crystal, symmetry, method, remark, minimum lattice thermal conductivity [W/(m K)]
La2ZrTiP4, P2/m, ML-r2SCAN meta-GGA, "probably metallic, and in good metals electrons carry most of the heat", 0.92
Ba4MgAl, P4/mmm, ML-r2SCAN meta-GGA, "probably metallic, and in good metals electrons carry most of the heat", 0.256
Sr2KO2F, R-3m, ML-r2SCAN meta-GGA, -, 0.87
SnSe, P-6c2, ML-r2SCAN meta-GGA, -, 0.398
Ba3In2Ga2, Immm, ML-r2SCAN meta-GGA, "probably metallic, and in good metals electrons carry most of the heat", 0.327
Zr3O3N2, Cmcm, ML-r2SCAN meta-GGA, -, 1.44
Fe2Pt6Al, Fmmm, ML-r2SCAN meta-GGA, "probably metallic, and in good metals electrons carry most of the heat", 0.818
Sr2HfMgGe3Se3S5, P21, ML-r2SCAN meta-GGA, -, 0.585
IrO3As8, R-3, ML-r2SCAN meta-GGA, -, 0.481
Pt2AgRu6, C2/m, ML-r2SCAN meta-GGA, "probably metallic, and in good metals electrons carry most of the heat", 1.09
FeRuIr6, P4/mmm, ML-r2SCAN meta-GGA, "probably metallic, and in good metals electrons carry most of the heat", 1.17
RhCrMn, Imma, ML-r2SCAN meta-GGA, "probably metallic, and in good metals electrons carry most of the heat", 1.17
FeSeF7, R3c, ML-r2SCAN+U, -, 0.712
CaAuZn2Ga2, P-3m1, ML-r2SCAN meta-GGA, "probably metallic, and in good metals electrons carry most of the heat", 0.618
ordered Ga0.2Al0.8As, Cmc21, ML-r2SCAN+rVV10, -, 0.85
Ti3VIr2, P-3m1, ML-r2SCAN meta-GGA, "probably metallic, and in good metals electrons carry most of the heat", 1.06
BaZn3, R-3m, ML-r2SCAN meta-GGA, "probably metallic, and in good metals electrons carry most of the heat", 0.437
HoNiGe, Pnma, ML-r2SCAN meta-GGA, "probably metallic, and in good metals electrons carry most of the heat", 0.814
Nb11V2Cu6Sn, Immm, ML-r2SCAN meta-GGA, "probably metallic, and in good metals electrons carry most of the heat", 0.91
Sr5In2N4, Cmce, ML-r2SCAN meta-GGA, "probably metallic, and in good metals electrons carry most of the heat", 0.711
BaLaMn2O6, R-3m, ML-r2SCAN+U, "probably metallic, and in good metals electrons carry most of the heat", 1.44
Sr4La2Zn6Ru3, P21, ML-r2SCAN meta-GGA, "probably metallic, and in good metals electrons carry most of the heat", 0.463
Al5Fe5SiSb, Ima2, ML-r2SCAN meta-GGA, "probably metallic, and in good metals electrons carry most of the heat", 1.31
Sc2GeSb7Pd22, P1, ML-r2SCAN meta-GGA, "probably metallic, and in good metals electrons carry most of the heat", 0.650